Estimates from a network trained on simulations for materials that may not exist (not simulated directly):

Compound & Space group & Method & Direct optical absorption onset E$_{onset}$ at 10 μm⁻¹ [eV] \\
\hline
MgV$_4$O$_4$(PO$_4$)$_4$ & P$\bar{1}$, triclinic & ML-r2SCAN+U shifted to the HSE06 gap & 3.29 \\